Properties predicted by machine learning for known or invented materials (not first-principles results).

[ML-r2SCAN] ScPtGe in Pnma, orthorhombic, pair of Ge_Pt and Pt_Ge antisite defects, charge: 0: swap energy ΔE_swap for two nearby atoms = 1.8 eV
[ML-HSE06] Na₂DyReO₆ in P2₁/c, monoclinic: high-frequency dielectric constant ε∞ = 4.3
[ML-r2SCAN] Fr₂KVO₄ in P2₁/m, monoclinic (remark: without LO-TO splitting): highest-frequency Γ mode without LO–TO splitting = 846 1/cm
[ML-HSE06] LiTlF₂ in Pmc2₁, orthorhombic: estimated band gap Eg = 3.8 eV
[ML-r2SCAN+rVV10] amorphous In16Sb15Nb7Se62 (remark: a learned potential made the glass): mass density (ρ) = 5.3 g/cm3
[ML-BEEF-vdW, on RPBE's structures] Zr₅Ge₂Sb₂ in Cmce, orthorhombic, (0 1 0) facet: H adsorption energy (BEEF-vdW) = -0.8 eV
[ML-r2SCAN+rVV10 with HSE06 band edges] Ir (100)/1L-Bi₂Se₃ contact (remark: this method failed a lab check): Schottky barrier Φn = -0.5 eV
[ML-r2SCAN+rVV10] Au(001) on Sb2O3(100) (valentinite structure) (remark: this method failed a lab check): ideal work of separation = 0.5 J/m²
[ML-r2SCAN] In3ScO6 in R-3: optical dielectric constant calculated with r2SCAN = 4.2
[ML-r2SCAN+rVV10] Ba2Sr3TlInSb5 in Pmm2: E_f = -1.0 eV/atom
[ML-r2SCAN] Mn₂CrS₃ in C2/c, monoclinic: plasma energy ħω_p = 1.2 eV
[ML-r2SCAN] amorphous silicon calcium aluminum oxynitride (Ca/(Si+Ca+Al) = 0.45, Al/(Si+Ca+Al) = 0.03, N/(N+O) = 0.44) (remark: a learned potential made the glass): ε(0) = 11